# Values estimated by a neural network for materials that may not exist

[ML-r2SCAN meta-GGA] Sc2Pt/InP(001) metal-semiconductor junction: interface energy = -0.73 J/m²
[ML-r2SCAN meta-GGA] InHF2 (Pnma): electronic permittivity by r2SCAN = 3.13
[an ML model of a learned potential] melt-quenched amorphous Si0.69La0.31O0.981N0.576: density = 4.08 g/cm³
[ML-HSE06 with spin–orbit coupling] GaAs1−xSbx (x = 0.5)/AlAs1−xPx (x = 0.4375) heterojunction, (001) orientation, at the in-plane lattice constant of In0.28Al0.72As (remark: this method failed a lab check): hole barrier from the first layer into the second = 1.11 eV
[ML-r²SCAN+U] OsFeCa2O6 (Cm), (010) facet: surface energy = 1.40 J/m²
[an ML model of the study of adsorption in HSE06 (starting from r²SCAN's structures)] CaCdFeGaO5 (Pnma), (001) surface: adsorption energy of H by HSE06 = -0.63 eV
[an ML model of the study of a defect (r²SCAN+rVV10, against HSE06's band edges)] SiSeS (P21/c), Se-site Br (remark: further charges may be stable): defect's formation energy in mid-gap, under the growth that favours it = 1.41 eV
[ML-r²SCAN+rVV10] Sn3SbTi6 (P21/m), (10-3) surface: surface energy = 1.46 J/m²
[ML-r²SCAN and r²SCAN+rVV10] Mg7CaTe8 (R3m): electronic permittivity = 4.90
[an ML model of a dielectric-dependent hybrid with spin–orbit coupling] KxNa1−xTaO3 (x = 0.5)/YInO3 heterojunction, (001) orientation, at the in-plane lattice constant of La0.5Bi0.5ScO3 (remark: this method failed a lab check): electron barrier from the first layer into the second = 1.14 eV
[ML-r2SCAN meta-GGA] Ag35Se (P-6m2): resistivity at 300 K = 5.7 μΩ cm
[ML-r2SCAN meta-GGA] Be4Mg3Te3Se2S2 (P-3m1), (01-12) facet: ionization potential = 5.27 eV